ML estimates for real and hypothetical materials (not calculations).

Within ML-r2SCAN+rVV10, TiZrON glass (31.9 at.% Ti, 3.2 at.% Zr, 54.5 at.% O and 10.4 at.% N) (remark: a learned potential made the glass) is found to have a mass per unit volume of 4.21 g/cm³.
amorphous Ni20Ge7Sb4Se69 was studied in ML-r2SCAN+rVV10 (remark: a learned potential made the glass), where its mass per unit volume equals 4.67 g/cm³.
amorphous Ag51La30Zn19 oxide was studied in ML-r2SCAN+rVV10 (remark: a learned potential made the glass), where its mass per unit volume equals 6.82 g/cm³.
Within ML-r2SCAN+rVV10, tin hafnium sodium zinc oxide glass (Hf/(Sn+Hf+Na+Zn) = 0.26, Na/(Sn+Hf+Na+Zn) = 0.18, Zn/(Sn+Hf+Na+Zn) = 0.11) (remark: a learned potential made the glass) is found to have a mass per unit volume of 6.79 g/cm³.
Within ML-r2SCAN+rVV10, amorphous Ag73In20Zr7 oxide (remark: a learned potential made the glass) is found to have a mass per unit volume of 7.22 g/cm³.
Within ML-r2SCAN+rVV10, silicon aluminum yttrium oxide glass (Al/(Si+Al+Y) = 0.41, Y/(Si+Al+Y) = 0.12) (remark: a learned potential made the glass) is found to have a mass per unit volume of 2.95 g/cm³.
Within ML-r2SCAN+rVV10, tantalum hafnium oxide glass (Ta0.76Hf0.24O2.38) (remark: a learned potential made the glass) is found to have a mass per unit volume of 7.95 g/cm³.
Fe-B-Si-Hf glass (22 at.% B, 17 at.% Si and 6 at.% Hf, balance Fe) was studied in ML-DFT-r2SCAN (remark: a learned potential made the glass), where its mass per unit volume equals 7.39 g/cm³.
Within ML-r2SCAN+rVV10, Se-Ga-Zr glass (24 at.% Ga and 7 at.% Zr, balance Se) (remark: a learned potential made the glass) is found to have a mass per unit volume of 4.64 g/cm³.
Within ML-r2SCAN+rVV10, bismuth zirconium niobium oxide glass (Bi0.8Zr0.11Nb0.09O1.645) (remark: a learned potential made the glass) is found to have a mass per unit volume of 7.81 g/cm³.
Within ML-DFT-r2SCAN, Co-Ti-B-Ga glass (32 at.% Ti, 26 at.% B and 5 at.% Ga, balance Co) (remark: a learned potential made the glass) is found to have a mass per unit volume of 6.49 g/cm³.
Within ML-r2SCAN+rVV10, amorphous Hf71Zr29 oxynitride with 12% N (remark: a learned potential made the glass) is found to have a mass per unit volume of 8.48 g/cm³.
Within ML-r2SCAN+rVV10, amorphous Ge41Te54Sb5 (remark: a learned potential made the glass) is found to have a mass per unit volume of 5.56 g/cm³.
Within ML-DFT-r2SCAN, amorphous Cu81Ta19 (remark: a learned potential made the glass) is found to have a mass per unit volume of 10.97 g/cm³.
Within ML-r2SCAN+rVV10, SiBaPbON glass (17.2 at.% Si, 17.7 at.% Ba, 14.3 at.% Pb, 19.3 at.% O and 31.5 at.% N) (remark: a learned potential made the glass) is found to have a mass per unit volume of 5.57 g/cm³.
Within ML-DFT-r2SCAN, amorphous Mo33Co47P20 (remark: a learned potential made the glass) is found to have a mass per unit volume of 8.77 g/cm³.
Within ML-r2SCAN+rVV10, amorphous Y68Si32 oxide (remark: a learned potential made the glass) is found to have a mass per unit volume of 4.45 g/cm³.
Within ML-r2SCAN+rVV10, Ti-Sn-Se glass (28 at.% Sn and 26 at.% Se, balance Ti) (remark: a learned potential made the glass) is found to have a mass per unit volume of 5.57 g/cm³.
Ni-Si-Al-Mo glass (15 at.% Si, 10 at.% Al and 7 at.% Mo, balance Ni) was studied in ML-DFT-r2SCAN (remark: a learned potential made the glass), where its mass per unit volume equals 7.81 g/cm³.
Si-Zr-O glass (cation ratio Si:Zr = 55:45) was studied in ML-r2SCAN+rVV10 (remark: a learned potential made the glass), where its mass per unit volume equals 3.58 g/cm³.
Fe-Ge-Al glass (23 at.% Ge and 15 at.% Al, balance Fe) was studied in ML-DFT-r2SCAN (remark: a learned potential made the glass), where its mass per unit volume equals 6.95 g/cm³.
Within ML-r2SCAN+rVV10, silicon magnesium tantalum oxide glass (Mg/(Si+Mg+Ta) = 0.34, Ta/(Si+Mg+Ta) = 0.08) (remark: a learned potential made the glass) is found to have a mass per unit volume of 3.16 g/cm³.
Within ML-r2SCAN+rVV10, Si-Hf-O glass (cation ratio Si:Hf = 76:24) (remark: a learned potential made the glass) is found to have a mass per unit volume of 3.63 g/cm³.
tin silicon zinc aluminum oxide glass (Si/(Sn+Si+Zn+Al) = 0.22, Zn/(Sn+Si+Zn+Al) = 0.21, Al/(Sn+Si+Zn+Al) = 0.09) was studied in ML-r2SCAN+rVV10 (remark: a learned potential made the glass), where its mass per unit volume equals 5.19 g/cm³.